amorphous As62Ge20S18 | ML-r2SCAN+rVV10 (remark: a learned potential made the glass) | mass per unit volume 4.4 g/cm³
CoIn2 in #2 | ML-PBEsol + spin-orbit coupling | ρ(300 K) 50 μΩ cm
amorphous Te0.45Al0.41Ti0.14O1.795 | ML-DFT (r2SCAN) (remark: a learned potential made the glass) | form. energy -2.3 eV per atom
Ga0.875Al0.125P/GaSb0.9375As0.0625 heterojunction, pseudomorphic on GaAs(001) | ML-HSE06 + spin-orbit coupling (remark: this method failed a lab check) | conduction band lineup (GaAs0.0625Sb0.9375 measured from Al0.125Ga0.875P) 0.1 eV
Ba2SrAs6O12 in #158 | ML-hybrid DFT (HSE06) | predicted bandgap energy 4.5 eV
AgCuMgGeSb4 in I-4 | ML-r2SCAN+rVV10, quasi-harmonic to first order | r2SCAN-calculated average linear thermal expansivity at T = 300 K 8 ppm/°C
Ba3In7Sn4 in #12 | ML-DFT (r2SCAN) | predicted bandgap energy 0.0 eV
GeSi2O6 in C2/c, Al on Ge's site | ML-hybrid DFT (HSE06) (remark: further charges may be stable) | E(0/−) - E_VBM 1.5 eV
NaNb0.5Sb0.5O3/K0.5Na0.5NbO3 on KNbO3(001) | an ML model of a dielectric-dependent hybrid + spin-orbit coupling (remark: this method failed a lab check) | conduction band lineup (K0.5Na0.5NbO3 measured from NaNb0.5Sb0.5O3) -0.9 eV
Mn3ScO6 in #199 | ML-DFT (r2SCAN) | predicted bandgap energy 1.0 eV
MoSb2O6 in #41 | ML-DFT (r2SCAN) | enthalpy of formation -1.7 eV per atom
Ca2TaN3 in #14 | ML-DFT (PBEsol) | predicted bandgap energy 1.4 eV
CaNd2Cu2O7 in #139 | ML-hybrid DFT (HSE06) (remark: 4f levels left out) | predicted bandgap energy 1.6 eV
monolayer HfSe2 on Zn(0001) | ML-r2SCAN+rVV10 with HSE06 band edges (remark: this method failed a lab check) | Schottky barrier to the conduction band 0.2 eV
Cu3Au(111) on Sr-ended SrSnO3(010) (orthorhombic perovskite structure) | ML-r2SCAN+rVV10 (remark: this method failed a lab check) | W_sep 0.8 J m⁻²
SrFe2Pt3 in #191 | ML-DFT (r2SCAN) | predicted bandgap energy 0.0 eV
Al0.375In0.625As/Al0.625In0.375As heterojunction, pseudomorphic on GaSb(110) | ML-HSE06 + spin-orbit coupling (remark: this method failed a lab check) | valence band lineup (In0.625Al0.375As measured from In0.375Al0.625As) 0.0 eV
Zr24SbO47 in #1, (120) surface plane | ML-DFT (PBEsol) | specific surface energy 1.2 J m⁻²
LiV2BiSb2O11 in P-1 | ML-DFT (r2SCAN) | enthalpy of formation -2.0 eV per atom
amorphous Al74Ge26 oxide | ML-r2SCAN+rVV10 (remark: a learned potential made the glass) | mass per unit volume 3.7 g/cm³
CuAl in contact with SiGe(110) | ML-DFT (r2SCAN) | interfacial energy γ 1.1 J m⁻²
W3Mo in Fm-3m, Mo and W on each other's sites, charge: 0 | ML-DFT (r2SCAN) | energy cost of swapping two nearby atoms -0.1 eV
Sr4NdHf4B7O24 in #25 | ML-r2SCAN0 (remark: without LO-TO splitting) | top zone-centre optical mode 1438 cm⁻¹
amorphous Zr0.57P0.16Al0.14Ti0.13O2.01 | ML-r2SCAN with HSE06's shift (remark: a learned potential made the glass; this method failed a lab check) | predicted Tauc optical gap 4.5 eV
Pt(001) bonded to MoSi-terminated Mo3Si(001) | ML-r2SCAN+rVV10 (remark: this method failed a lab check) | W_sep 5.0 J m⁻²
V3B2 in contact with AlAs(110) | ML-r2SCAN with HSE06 band edges (remark: this method failed a lab check) | Schottky barrier to the conduction band 0.7 eV
Sr4NiO5 in #129 | ML-r2SCAN+U, with HSE06's ε∞ | static dielectric constant ε_0 20
Pb0.5Ba0.5TiO3/Ag0.5K0.5TaO3 heterojunction, pseudomorphic on NaTaO3(001) | an ML model of a dielectric-dependent hybrid + spin-orbit coupling (remark: this method failed a lab check) | valence band lineup (Ba0.5Pb0.5TiO3 measured from K0.5Ag0.5TaO3) 0.8 eV
ZnMoO4 in #88 | ML-DFT (r2SCAN) | effective mass of holes 2.6 m_e
V(110) bonded to ZnWO4(010) | ML-r2SCAN+rVV10 with HSE06 band edges | Schottky barrier to the conduction band 0.4 eV
Sr7LaZr16O48 in #162 | ML-hybrid DFT (HSE06) | predicted bandgap energy 0.1 eV
YB2 in contact with InAs(100) | ML-DFT (r2SCAN) | interfacial energy γ 0.2 J m⁻²